Estimated by a model fitted to DFT

We ran ML-estimated r2SCAN+rVV10 on the orthorhombic InPO4(011)/polar orthorhombic ZrO2(100) interface and found that its interface separation energy is 1.64 J m⁻².

We ran ML-estimated r2SCAN+rVV10 on the cubic ZrRh3(110)/hexagonal Ti(0001) interface and found that its interface separation energy is 5.75 J m⁻².

When the cubic Sr3SnO(110)/orthorhombic ScGe(111) interface is calculated with ML-estimated r2SCAN+rVV10, the interface separation energy is 0.91 J m⁻².

We ran ML-estimated r2SCAN+rVV10 on Fd-3m HfMo2(100) on P-3m1 CaMg2As2(0001) (remark: this method failed a lab check: work of separation) and found that its interface separation energy is 2.38 J m⁻².

When the hexagonal Ru(10-10)/tetragonal Bi2O2Te(112) interface is calculated with ML-estimated r2SCAN+rVV10 (remark: this method failed a lab check: work of separation), the interface separation energy is 1.94 J m⁻².

We ran ML-estimated r2SCAN+rVV10 on the orthorhombic ZrSi(001)/hexagonal AgCoO2(0001) interface (remark: this method failed a lab check: work of separation) and found that its interface separation energy is 2.33 J m⁻².

When the tetragonal WB(001)/hexagonal Nb2GaC(0001) interface is calculated with ML-estimated r2SCAN+rVV10, the interface separation energy is 5.56 J m⁻².

When the orthorhombic PdF4(010)/orthorhombic Bi2TeO6(110) interface is calculated with ML-estimated r2SCAN+rVV10, the interface separation energy is 1.54 J m⁻².